# Surrogate-model predictions for real and hypothetical materials

ML-r²SCAN run on CdIrLa2O6 [P21/c] finished: mean electron effective mass = 8.6 electron masses